compound & theory & remark & work of separation [J/m²] \\
\hline
film of AgMg(110) on V$_2$C(110) & ML-r²SCAN+rVV10 & this method failed a lab check & 2.6 \\
film of Ni(111) on HfC(110) & ML-r²SCAN+rVV10 & this method failed a lab check & 4.6 \\
film of Ru(0001) on CaSnO$_3$(001) & ML-r²SCAN+rVV10 & this method failed a lab check & 2.3 \\
film of Pt(111) on KTaO$_3$(110) & ML-r²SCAN+rVV10 & this method failed a lab check & 0.9 \\
film of Ni(001) on PtSi(011) & ML-r²SCAN+rVV10 & this method failed a lab check & 3.6 \\
film of V(110) on MgB-ended MgB$_2$(10−14) & ML-r²SCAN+rVV10 & this method failed a lab check & 3.8 \\
film of Ca(111) on Ni$_2$Si(101) & ML-r²SCAN+rVV10 & this method failed a lab check & 2.6 \\
film of Cr(110) on 4H-type SiC(11−20) & ML-r²SCAN+rVV10 & this method failed a lab check & 3.7 \\
film of W(110) on C49-type TiSi$_2$(111) & ML-r²SCAN+rVV10 & this method failed a lab check & 4.3 \\
film of Ag(001) on PbF$_2$(110) & ML-r²SCAN+rVV10 & this method failed a lab check & 0.5 \\
V(110) on SiO2(101) (α-cristobalite structure) & ML-r²SCAN+rVV10 & this method failed a lab check & 0.5 \\
film of Bi(0001) on ZnO(10−10) & ML-r²SCAN+rVV10 & this method failed a lab check & 0.6 \\
CoAl(110) on SrVO3(110) (cubic perovskite structure) & ML-r²SCAN+rVV10 & this method failed a lab check & 1.5 \\
film of Ti(0001) on CaWO$_4$(112) & ML-r²SCAN+rVV10 & this method failed a lab check & 2.7 \\
Pb(001) on BeO(10−10) (wurtzite structure) & ML-r²SCAN+rVV10 & this method failed a lab check & 0.3 \\
film of Nb(110) on Si$_2$N$_2$O(110) & ML-r²SCAN+rVV10 & this method failed a lab check & 2.5 \\
film of Bi(0001) on Ta-ended Ta$_2$B(001) & ML-r²SCAN+rVV10 & this method failed a lab check & 2.0 \\
film of RuAl(110) on Sr$_2$TiO$_4$(001) & ML-r²SCAN+rVV10 & this method failed a lab check & 1.1 \\
Ag(001) on TaC(001) (rock salt structure) & ML-r²SCAN+rVV10 & this method failed a lab check & 1.7 \\
film of NiAl(110) on ZnF$_2$(110) & ML-r²SCAN+rVV10 & this method failed a lab check & 0.7 \\
film of Al(001) on Ti-ended Ti$_2$GaC(0001) & ML-r²SCAN+rVV10 & this method failed a lab check & 4.0 \\
film of Pt(001) on YF$_3$(010) & ML-r²SCAN+rVV10 & this method failed a lab check & 0.4 \\
film of Cd(0001) on PtCoO$_2$(11−20) & ML-r²SCAN+rVV10 & this method failed a lab check & 1.7 \\
film of Ag(111) on YF$_3$(010) & ML-r²SCAN+rVV10 & this method failed a lab check & 0.4 \\
film of CuPd(110) on Ni$_2$B(112) & ML-r²SCAN+rVV10 & this method failed a lab check & 3.8 \\
film of Ni(001) on Nb$_2$C(0001) & ML-r²SCAN+rVV10 & this method failed a lab check & 5.5 \\
film of CuAu(101) on B-ended ZrB$_2$(0001) & ML-r²SCAN+rVV10 & this method failed a lab check & 3.4 \\
film of Al$_3$Sc(111) on MoC(10−11) & ML-r²SCAN+rVV10 & this method failed a lab check & 3.2 \\
film of CuZn(110) on Ta-ended Ta$_2$N(0001) & ML-r²SCAN+rVV10 & this method failed a lab check & 4.3 \\
Ga(010) on Mo2B(101) (CuAl2 structure) & ML-r²SCAN+rVV10 & this method failed a lab check & 3.4 \\
film of Fe(110) on Ta-ended Ta$_2$N(0001) & ML-r²SCAN+rVV10 & this method failed a lab check & 5.5 \\
film of TiN(001) on V-ended SrVO$_3$(001) & ML-r²SCAN+rVV10 & this method failed a lab check & 2.1 \\